β-In0.5Ga1.5O3/β-Ga2O3 on β-Sc2O3(010) was studied in an ML model of a dielectric-dependent hybrid + SOC (remark: this method failed a lab check), where its VBO (β-In0.5Ga1.5O3 relative to β-Ga2O3) equals 0.06 eV.

Zr(PbO3)2 (No. 205) was studied in ML-r2SCAN+rVV10, where its estimated band gap equals 1.01 eV.

A (01-1) slab of Ga4Bi4Se9S3 (No. 2) (from the bulk band edges) was studied in ML-r2SCAN+rVV10, where its VBM depth below vacuum equals 5.90 eV.

a fcc gold (111) contact to enargite-type copper selenophosphate (010) was studied in ML-r2SCAN+rVV10 with HSE06 band edges (remark: this method failed a lab check), where its n-type SBH equals 0.52 eV.

Within ML-r2SCAN meta-GGA, a-Si–Y–La–Mg–O (11.1 at.% Si, 10.3 at.% Y, 9.1 at.% La, 9.1 at.% Mg and 60.4 at.% O) (remark: a learned potential made the glass) is found to have a form. energy of -3.37 eV per atom.

Within ML-r2SCAN meta-GGA, a-Si–La–Ta–O (19.1 at.% Si, 11.8 at.% La, 3.8 at.% Ta and 65.3 at.% O) (remark: a learned potential made the glass) is found to have an estimated bandgap with tail states of 4.34 eV.

A neutral Ru vacancy in V2Ru3Zn (P4/mmm) (Ru-rich) was studied in ML-r2SCAN meta-GGA, where its E_f equals 1.90 eV.

Within ML-r2SCAN with HSE06 band edges, palladium ditelluride/zinc oxide (000-1) (remark: this method failed a lab check) is found to have an n-type SBH of 1.53 eV.

Na2AgAs (No. 63) (temperature: 300) was studied in ML-r2SCAN+rVV10, where its Tr(κL)/3 of the isotopically pure material at 300 K (BTE, r2SCAN functional) equals 1.70 W/m·K.

Within ML-r2SCAN+rVV10, tetragonal lead titanate (100) on top of tetragonal AlInAs2 (112) [zincblende (110)] (remark: this method failed a lab check) is found to have a work of separation W_sep of 0.89 J m⁻².

Within ML-r2SCAN with hybrid band edges, La0.9Al0.1O0.91N0.39 in contact with gallium nitride (remark: a learned potential made the glass; this method failed a lab check) is found to have a CBO (La0.9Al0.1O0.91N0.39 relative to GaN) of 0.73 eV.

Within ML-r2SCAN+rVV10, MgZnSnSb2Te (No. 156) is found to have an unscreened plasma frequency of 0.64 eV.

A (001) slab of La6TeSe2S3 (No. 12) was studied in ML-r2SCAN+rVV10, where its surface energy σ equals 1.16 J m⁻².

Within ML-r2SCAN on a learned potential's paths, aluminum vacancy migration in SrPtCuAl5 (No. 44) (path: the easiest) is found to have a diffusion energy barrier of 0.97 eV.

Si3O3N2 (Pm) was studied in ML-r2SCAN meta-GGA, where its modulus of rigidity (G) equals 78 GPa.

Within ML-HSE06 on a learned potential's paths, barium hopping between interstitial positions in Ba8Zr3TiSe2S14 (No. 65) (ion charge: 3, path: the easiest) is found to have a diffusion energy barrier of 0.90 eV.

Within ML-r2SCAN with hybrid band edges, Si0.8Sr0.2O1.8 in contact with silicon (remark: a learned potential made the glass; this method failed a lab check) is found to have a CBO (Si0.8Sr0.2O1.8 relative to Si) of 2.44 eV.

Within ML-r2SCAN meta-GGA, Hf5Bi4 (No. 87) is found to have an estimated band gap of 0.00 eV.

A dilute Se solute in V (Fm-3m) was studied in ML-r2SCAN meta-GGA, where its E_sol relative to the pure solute element equals -1.11 eV.

Within ML-r2SCAN+rVV10, cubic cadmium sulfide (100) on top of spinel zinc chromite (100) (remark: this method failed a lab check) is found to have a work of separation W_sep of 2.19 J m⁻².

Within ML-r2SCAN+rVV10, the single-layer gallium(II) sulfide/cobalt disilicide (110) interface is found to have an unrelaxed W_sep of 0.42 J m⁻².

Within ML-r2SCAN meta-GGA, TlB3O6 (P21/c) is found to have a conduction-band effective mass of 0.76 m₀.

a marcasite-type nickel diantimonide (010) contact to half-Heusler lithium zinc phosphide (110) was studied in ML-r2SCAN+rVV10 with HSE06 band edges (remark: this method failed a lab check), where its n-type SBH equals 1.15 eV.

Within ML-HSE06 hybrid DFT, a (311) slab of Tl2CuVSe4 (No. 70) (from the bulk band edges) is found to have a VBM depth below vacuum of 5.53 eV.